Surrogate-model predictions (not first-principles results):

With ML-r²SCAN, we obtain for Zr3CoNi (C2/m) an electrical resistivity at 300 K of 112 micro-ohm cm.

With ML-r2SCAN+rVV10 with HSE06 band edges, we obtain for P-62m Yb3Si5(10-10) on Fm-3m LiF(100) (remark: this method failed a lab check) an n-type Schottky barrier height of 4.65 eV.

With ML-r2SCAN+rVV10, we obtain for NaTlTeSe (P-62m) (remark: without LO-TO splitting) a top zone-centre optical mode of 186 cm^-1.

Calculations on the (001) surface of WPtAu (P4/nmm) with ML-r2SCAN+rVV10 yield an E_surf of 1.30 J/m2.

Calculations on amorphous Lu82In13Ge5 with ML-r2SCAN+rVV10 (remark: a learned potential made the glass) yield a formation energy per atom of -0.20 eV atom⁻¹.

With ML-r²SCAN, we obtain for CaNi2Al9 (P6/mmm) a bulk modulus of 89 GPa.

Calculations on monoclinic LuVO4 (110) with a cubic Cs2PtCl6 (111) overlayer with ML-r2SCAN+rVV10 (remark: this method failed a lab check) yield a W_sep of 0.42 J/m2.

With an ML model of a dielectric-dependent hybrid+SOC, we obtain for the La0.5Bi0.5Al0.5Sc0.5O3/LaSc0.5In0.5O3 heterojunction on KNbO3(001) (remark: this method failed a lab check) a conduction band offset (LaSc0.5In0.5O3 relative to La0.5Bi0.5Al0.5Sc0.5O3) of 2.01 eV.

With ML-r2SCAN+rVV10, we obtain for the (110) surface plane of Zr3InSe (Cmcm) an E_surf of 1.62 J/m2.

Calculations on the SrVO3/AlN (0001) contact with ML-r²SCAN yield an interfacial energy σ of -1.84 J/m2.

With ML-r²SCAN, we obtain for Ca2Au7Ga2 (C2/m) an estimated E_gap of 0.00 eV.

Calculations on the (100) surface plane of Zr2BeB (P2_1/m) with ML-r²SCAN yield an E_ads(H) from r2SCAN of -1.14 eV.

Calculations on cubic KMgF3 (100)/monoclinic Bi2Se3O10 (100) with ML-r2SCAN+rVV10 with HSE06 band edges yield a valence band offset (KMgF3 relative to Bi2Se3O10) of -0.97 eV.

Calculations on AgMn2InS4 (I-42m) with ML-r²SCAN yield an average linear thermal expansivity at T = 300 K of 4.4 10⁻⁶/K.

With ML-r²SCAN, we obtain for Nb dissolved in Co at 550 K a grain boundary segregation free energy of -0.55 eV.

With ML-HSE06+SOC, we obtain for the Hg0.0625Zn0.375Cd0.5625S0.1875Se0.8125/AlAs0.5Sb0.5 heterojunction on InP(001) (remark: this method failed a lab check) a valence band offset (Hg0.0625Zn0.375Cd0.5625S0.1875Se0.8125 relative to AlAs0.5Sb0.5) of -0.95 eV.

Calculations on Ba4Sb2O (I4mm) with ML-r2SCAN+rVV10 yield an average electron effective mass of 0.28 m₀.

Calculations on the neutral V_S defect in Ag2SiS3 (Cmc2_1) (S-rich) with ML-r2SCAN+rVV10 yield a defect formation energy of 1.99 eV.

With ML-r²SCAN, we obtain for YNi2In2 (P4/nmm) a modulus of elasticity in shear of 22.9 GPa.

Calculations on the Zr3In/Si (111) contact, with Al segregation with ML-r²SCAN yield an interfacial energy σ of -0.35 J/m2.

Calculations on the Cd_Bi defect in SrBi2O4 (C2/m) with ML-r2SCAN+rVV10 with HSE06 band edges (remark: further charges may be stable) yield an acceptor ionization energy (0/1−) of 1.18 eV.

Calculations on Na2ScPaSn3Te28 (Cm) with ML-HSE yield an estimated E_gap of 0.54 eV.

With ML-r²SCAN, we obtain for CaPdZn11 (C2/m) a bulk modulus of 89 GPa.

With ML-r2SCAN with HSE06 band edges, we obtain for the C_i defect in C10H9N3 (P-1) (in the growth limit that most favours this defect) (remark: further charges may be stable) a formation energy with the Fermi level at midgap of 2.61 eV.

Calculations on NiReSbO7 (P-3) (temperature: 300) with ML-r²SCAN yield a lattice contribution to the thermal conductivity at 300 K (directional average, single isotope per element, r2SCAN + BTE) of 5.6 W/(m·K).

With ML-r²SCAN, we obtain for the (10-10) surface plane of CrRhAs (P-62m) an E_surf of 1.50 J/m2.

Calculations on cubic Ge (100) with a hexagonal WC (10-10) overlayer, fit 2 with ML-r2SCAN+rVV10 (remark: this method failed a lab check) yield a W_sep of 2.37 J/m2.

With ML-r2SCAN+rVV10, we obtain for amorphous Si70Fe13Y11Ge6 oxide (remark: a learned potential made the glass) a formation energy per atom of -2.90 eV atom⁻¹.

Calculations on PdSn2 (R-3m) with ML-r²SCAN yield an estimated E_gap of 0.00 eV.

Calculations on RuO(SO4) (Cmmm) with ML-r2SCAN+rVV10, averaged at 300 K yield an average effective mass of holes of 0.71 m₀.

Calculations on the (110) surface plane of Au2SnGa (Fm-3m) with ML-GGA-PBEsol yield an electron work function of 4.54 eV.

Calculations on InGaRhO6 (P42nm) with ML-r²SCAN yield an E_form of -1.28 eV atom⁻¹.